Li2Cr3Cd2IrSe9 (120) [P21, #4] | ML-r2SCAN | ionization potential: 5.09 eV